Machine-learning estimates (not calculations).

Formula	Symmetry	System	Functional	Remark	Result
K₄Ba₃Yb₃B₄N₈Cl₇	P2₁/m	-	ML-r2SCAN shifted to the HSE06 gap + SOC	-	double refraction for 589 nm light 0.113
YAu4V2Al	R-3m	-	ML-r2SCAN	-	cohesive energy per atom with spin-orbit coupling (SOC) 4.38 eV/atom
Ag₂In₂Se₃S	C2	substitutional fluorine impurity at the selenium site (F_Se)	ML-r2SCAN+rVV10 with HSE06 band edges	further charges may be stable	(0/+) level's depth below the conduction band minimum 0.00 eV
film of MgPSe₃(0001) on cubic C(111), lattice match 3	-	-	ML-r2SCAN+rVV10	-	minimum atom–atom distance between film and substrate 1.93 angstrom